Estimated by a model fitted to DFT

Formula  Space group  System  Method  Result
4H-SiC  -  substitutional As on the Si site directly beside a single Co interstitial  ML-HSE06  binding energy (positive if they attract) (Fermi level at mid-gap) -0.56 eV
HfZrO4  Pc  calcium in place of one zirconium atom paired with the zirconium vacancy, an ordered alloy  ML-HSE06  pair binding energy (Ca_Zr(-2) + v_Zr(-1) → Ca_Zr–v_Zr(-3)) 0.31 eV
m-HfO2  -  substitutional N on the O sublattice next to a N atom at an interstitial site  ML-estimated HSE06  binding energy at E_F = the host's own trapped hole's level -1.86 eV
wurtzite AlN  -  Fe on Al's site next to Zn on Al's site  ML-estimated HSE06  neutral complex dissociation energy 0.34 eV
alpha-Al2O3  R-3c  complex of Be on the Al site and substitutional Na on the Al sublattice  estimated HSE06  reaction energy gain for Be_Al(+1) + Na_Al(+1) → Be_Al–Na_Al(+2) 0.97 eV
h-BN  P63/mmc  one Cl atom in an interstitial position and Na substituting for B side by side  surrogate HSE06  binding energy evaluated at the conduction band's bottom 0.12 eV
crystalline InGaZnO4, with Ga and Zn ordered in rows  -  Sb on In's site next to Sn on Zn's site  ML-estimated HSE06  binding energy (positive if they attract) (Sb_In(+2) + Sn_Zn(+2) → Sb_In–Sn_Zn(+4)) -1.14 eV
quartz-type GeO2  -  nearest-neighbour configuration of F occupying one O site and Mg substituting for Ge  estimated HSE06  binding energy (positive if they attract) (F_O(+1) + Mg_Ge(0) → F_O–Mg_Ge(+1)) 1.55 eV
wurtzite GaN  -  Ba_Ga-Ge_Ga complex  ML-HSE06  defect-pair binding energy for Ba_Ga(0) + Ge_Ga(+1) → Ba_Ga–Ge_Ga(+1) 0.32 eV
diamond  -  nitrogen interstitial beside a hydrogen atom at an interstitial site  surrogate HSE06  binding energy in the neutral charge state 3.65 eV
bixbyite In2O3  Ia-3  one S atom in place of a host O atom immediately neighbouring an extra Cu atom between lattice sites  estimated HSE06  association energy for S_O(+2) + Cu_i(+2) → S_O–Cu_i(+4) -0.98 eV
α-quartz SiO2  -  complex of Ag in place of one Si atom and B at a Si site  ML-predicted HSE06  pair binding energy for a Fermi level at mid-gap -0.16 eV